Approximate values from a learned model for known or invented materials:

With ML-DFT (r2SCAN), we obtain for monoclinic LiMnF$_4$ (C2/c) an electron effective mass of 9 m₀. With ML-r2SCAN+rVV10, we obtain for triclinic C$_5$H$_9$Ru$_2$NaO$_6$ (P-1) an electron effective mass of 11 m₀. Calculations on Na3TiPbO7 (P-1) with ML-DFT (r2SCAN) yield an electron effective mass of 2.0 m₀. Calculations on rhombohedral MnRh$_2$HfS$_6$ (R3) with ML-DFT (r2SCAN) yield an electron effective mass of 1.2 m₀.